Estimated by a model fitted to DFT

According to ML-r2SCAN+rVV10, rhombohedral Ga₂O₃(011̄2) on a polar orthorhombic ZrO₂(100) substrate has a work of interfacial separation of 2.35 J/m^2.